{"formula": "Sb₂SeO₇", "sg": "Pmn2₁", "case": "Mn_Sb center", "xc": "ML-HSE", "remark": "further charges may be stable", "trap depth Ec − Et (0/1-) [eV]": 2.46}
{"formula": "AgLi₄As₂P₂S₇", "sg": "P2₁", "case": "absolute temperature 300 K", "xc": "ML-r2SCAN+rVV10", "phonon thermal conductivity parallel to c [W/(m K)]": 0.94}
{"formula": "Ti₂Zr₃MgLuN₃", "sg": "Imm2", "xc": "ML-r²SCAN", "interband contribution to ε2 at 3 eV": 11.0}
{"formula": "ordered Ta₀.₂Nb₀.₈C", "sg": "P3̄1m", "xc": "ML-r²SCAN", "reflectivity (633 nm) [%]": 55.9}
{"formula": "Na2NiO2", "sg": "Immm", "xc": "ML-r2SCAN+U shifted to the HSE06 gap", "optical birefringence at 589 nm": 0.35}
{"formula": "DyLiSe₂", "sg": "R3̄m", "xc": "ML-HSE", "electronic zero-frequency reflectivity R(0)": 0.173}
{"formula": "FePt₄La₂Ge₃", "sg": "P4̄m2", "xc": "ML-r²SCAN", "interband contribution to ε2 at 1.25 eV": 24.2}
{"formula": "RbSr₂N₁₅", "sg": "I4/mmm", "xc": "ML-r²SCAN", "predicted minimum vertical gap between the valence and conduction bands [eV]": 4.02}
{"formula": "Li₁₅AuCa₁₆O₄₈", "sg": "P1", "xc": "ML-r2SCANh", "net magnetic moment μ [μB per atom]": 0.000}
{"formula": "MgCrTe₂O₈", "sg": "C2/m", "xc": "ML-r2SCAN + SOC", "spin-splitting coefficient αVB [eV Å]": 0.0000}
{"formula": "VUCsO₆", "sg": "P2₁/c", "xc": "ML-r2SCAN + SOC", "spin-splitting coefficient αVB [eV Å]": 0.0000}
{"formula": "K₂TeBr₃Cl₃", "sg": "C2", "xc": "ML-r2SCAN + SOC", "spin-splitting coefficient αVB [eV Å]": 0.1413}
{"formula": "Zn₂Mg₃Ba₂", "sg": "C2/m", "xc": "ML-r²SCAN", "elastic modulus (E) [GPa]": 31.0}
{"formula": "ZnIrBa₂", "sg": "R3m", "xc": "ML-r2SCAN+rVV10", "atomic volume [Å3/atom]": 35.9}
{"formula": "Bi₂CoHf₆", "sg": "P6̄2m", "xc": "ML-r2SCAN+rVV10", "ħω of the lowest plasmon [eV]": 17.7}
{"formula": "ZnPd₂Ba₂", "sg": "Immm", "xc": "ML-r²SCAN", "interband contribution to ε2 at 0.5 eV": 38.4}